README: all listed values are machine-learned estimates of what the stated method would give and should not be cited as calculations or measurements. Some random noise has been added.

The binding energy (separated minus paired, all defects neutral) for a pair of adjacent defects in silicon comprising interstitial Fe and a single Mg atom replacing Si, according to ML-HSE06, is 1.5 eV.
For a system consisting of a pair of adjacent defects in Si3N4 (P63/m) comprising Sn on the Si sublattice and the B interstitial, the ML-HSE06 binding energy (drop in energy from two distant neutral defects to one neutral pair) is about 0.90 eV.
Method: ML-HSE06; property: full dissociation energy (cost of separating the cluster into a vacancy and individual dopants, all neutral); structure: a single P2SV defect in germanium; value: 5.0 eV.
Using ML-r2SCAN+rVV10, we find that the interfacial work of separation for a layer of Ag(111) on a substrate of Ti-ended Ti2SC(0001) (211 MAX structure) with N at 14.5 atoms per nm² sandwiched between them (remark: this method has passed no lab check, and failed one on pairs that react) is about 1.0 J/m².
Evaluating the binding energy for the first-neighbour pair formed by interstitial N and one Be atom in place of a host Si atom in 4H-SiC (remark: all defects neutral) with ML-HSE06 gives 2.0 eV.
Entry for one Zn atom in an interstitial position added to the SV cluster in Si (Fd-3m): ML-HSE06 interstitial detachment energy (cost of moving the added interstitial far from the cluster, all species neutral) = 5.22 eV.
At the ML-r2SCAN+rVV10 level, the relaxed separation work (lower of the values for leaving the impurity on the film or on the substrate) for the Rh(001)/spinel-type ZnGa2O4(001) stack with 2.9 atoms/nm² of N between the layers (remark: this method failed a lab check: a work of adhesion's change between two substrates) is 1.09 J/m².
ML-HSE06 puts the pair binding strength (energy by which the neutral pair lies below its separate neutral constituents) for one Co atom in place of a host Ti atom and the Zn interstitial side by side in TiO2 (P42/mnm) at 3.30 eV.
